Estimated by a model fitted to DFT

| compound | space group | case | theory | result |
|---|---|---|---|---|
| diamond-cubic Ge | - | substitutional Pt on the Ge site adjacent to Mn occupying one Ge site | estimated HSE06 | Fermi-level-dependent binding energy at the conduction band's bottom 0.69 eV |
| 3C-SiC | F-43m | Ge on C's site next to interstitial F | surrogate HSE06 | Fermi-level-dependent binding energy at mid-gap 0.23 eV |
| anatase TiO2 | - | Cl-on-O substitution with Nb substituting for Ti as its nearest neighbour | ML-predicted HSE06 | neutral-state association energy -0.29 eV |
| diamond cubic Si | Fd-3m | As on Si's site next to interstitial vanadium (V, which isn't a vacancy) | surrogate HSE06 | binding energy (positive if they attract) (As_Si(+1) + vanadium_i(+1) → As_Si–vanadium_i(+2)) -0.27 eV |
| Si2N2O | Cmc21 | nitrogen on the oxygen site next to a nitrogen vacancy | surrogate HSE06 | energy released by the reaction N_O(+1) + v_N(+1) → N_O–v_N(+2) 1.11 eV |
| β-Si3N4 | - | first-neighbour pair formed by Ba on the Si sublattice and Y occupying one Si site | ML-HSE06 | binding energy (positive if they attract) (Ba_Si(+1) + Y_Si(0) → Ba_Si–Y_Si(+1)) 1.25 eV |
| zinc-blende InP | F-43m | F on the P sublattice and Zn on the In sublattice on neighbouring sites | estimated HSE06 | binding energy (attraction positive) for F_P(0) + Zn_In(-1) → F_P–Zn_In(-1) 0.36 eV |
| wurtzite GaN | P63mc | Nb_Ga-H_i complex | ML-estimated HSE06 | fixed-charge binding energy (q = +1) 1.06 eV |
| zircon (ZrSiO4) | - | Ta-on-Si substitution with the Lu-on-Zr substitution as its nearest neighbour | estimated HSE06 | binding energy at E_F = mid-gap 0.43 eV |
| sphalerite-type CdTe | - | substitutional Al on the Cd sublattice next to Si at a Cd site | ML-estimated HSE06 | defect-pair binding energy for Al_Cd(+1) + Si_Cd(0) → Al_Cd–Si_Cd(+1) 0.2 eV |
| C | Fd-3m | Sn on C's site next to interstitial O | ML-HSE06 | binding energy (positive if they attract) (Sn_C(0) + O_i(0) + h⁺ → Sn_C–O_i(+1)) 1.04 eV |
| corundum (Al2O3) | - | complex of an iron atom at an interstitial site and an iron interstitial | estimated HSE06 | energy gain upon Fe_i(0) + Fe_i(0) + 2 e⁻ → Fe_i–Fe_i(-2) 0.74 eV |